Within ML-HSE06, monoclinic CdSn$_{2}$O$_{2}$ICl (Cm, #8) is found to have an estimated lowest direct bandgap including spin-orbit interaction of 2.68 eV. Ti2Pt2GeSi (Pm) was studied in ML-HSE06, where its estimated lowest direct bandgap including spin-orbit interaction equals 1.69 eV. monoclinic KSmCdIn$_{2}$Te$_{6}$ (Cm, #8) was studied in ML-r²SCAN+rVV10 (remark: 4f levels left out), where its estimated lowest direct bandgap including spin-orbit interaction equals 1.18 eV. monoclinic Pb$_{2}$MnI$_{6}$ (C2/m, #12) was studied in ML-HSE06, where its estimated lowest direct bandgap including spin-orbit interaction equals 2.57 eV. Within ML-r²SCAN+rVV10, monoclinic CsLiSiSeS$_{2}$ (C2/m, #12) is found to have an estimated lowest direct bandgap including spin-orbit interaction of 3.10 eV. orthorhombic SrBi$_{2}$O(InO$_{3}$)$_{2}$ (Pmna, #53) was studied in ML-r²SCAN+rVV10, where its estimated lowest direct bandgap including spin-orbit interaction equals 2.58 eV. Within ML-r²SCAN, hexagonal TaCuO$_{2}$ (P6$_{3}$/mmc, #194) is found to have an estimated lowest direct bandgap including spin-orbit interaction of 1.29 eV. Within ML-r²SCAN+rVV10, monoclinic CdAl$_{2}$Cl$_{8}$ (C2/m, #12) is found to have an estimated lowest direct bandgap including spin-orbit interaction of 4.68 eV. Within ML-r²SCAN+rVV10, monoclinic Mg$_{3}$Cd$_{5}$Ag$_{8}$Sn$_{6}$P$_{36}$ (P2/c, #13) is found to have an estimated lowest direct bandgap including spin-orbit interaction of 0.88 eV. triclinic Sr$_{4}$PdIr$_{2}$O$_{9}$ (P1, #1) was studied in ML-r²SCAN, where its estimated lowest direct bandgap including spin-orbit interaction equals 0.63 eV. monoclinic LiCa$_{2}$ReO$_{6}$ (P2$_{1}$/c, #14) was studied in ML-HSE06, where its estimated lowest direct bandgap including spin-orbit interaction equals 3.61 eV. Within ML-r²SCAN, triclinic Bi$_{2}$Cr$_{2}$O$_{7}$(TeO$_{3}$)$_{2}$ (P$\bar{1}$, #2) is found to have an estimated lowest direct bandgap including spin-orbit interaction of 2.22 eV. tetragonal Tl$_{2}$ZrBr$_{2}$F$_{4}$ (I4/mmm, #139) was studied in ML-r²SCAN, where its estimated lowest direct bandgap including spin-orbit interaction equals 3.93 eV. Within ML-r²SCAN+rVV10, tetragonal Ag$_{2}$CuTaSe$_{4}$ (P$\bar{4}$2m, #111) is found to have an estimated lowest direct bandgap including spin-orbit interaction of 2.12 eV. Bi6PdSe12O35 (P21) was studied in ML-HSE06, where its estimated lowest direct bandgap including spin-orbit interaction equals 3.29 eV. orthorhombic Ba$_{2}$GeTe$_{3}$ (Immm, #71) was studied in ML-r²SCAN+rVV10, where its estimated lowest direct bandgap including spin-orbit interaction equals 1.50 eV. Within ML-HSE06, tetragonal Mg$_{2}$HgZn$_{2}$Se$_{5}$ (I$\bar{4}$m2, #119) is found to have an estimated lowest direct bandgap including spin-orbit interaction of 1.82 eV. monoclinic BaSrCu$_{2}$S$_{3}$ (C2/m, #12) was studied in ML-r²SCAN, where its estimated lowest direct bandgap including spin-orbit interaction equals 1.29 eV. Within ML-r²SCAN+rVV10, tetragonal Cu$_{2}$BeI$_{4}$ (P$\bar{4}$2m, #111) is found to have an estimated lowest direct bandgap including spin-orbit interaction of 2.40 eV. Within ML-r²SCAN, tetragonal Mg$_{5}$TeSe$_{4}$ (I4/mmm, #139) is found to have an estimated lowest direct bandgap including spin-orbit interaction of 1.83 eV. orthorhombic KAuSe$_{5}$ (Ibam, #72) was studied in ML-HSE06, where its estimated lowest direct bandgap including spin-orbit interaction equals 1.84 eV. Within ML-HSE06, monoclinic Hg$_{3}$ZrSe$_{2}$Br$_{6}$ (P2$_{1}$/c, #14) is found to have an estimated lowest direct bandgap including spin-orbit interaction of 3.19 eV. trigonal BiCrO$_{4}$ (P321, #150) was studied in ML-r²SCAN, where its estimated lowest direct bandgap including spin-orbit interaction equals 0.71 eV. Within ML-HSE06, Nd2TaTi2VO12 (Pna21) (remark: 4f levels left out) is found to have an estimated lowest direct bandgap including spin-orbit interaction of 4.09 eV.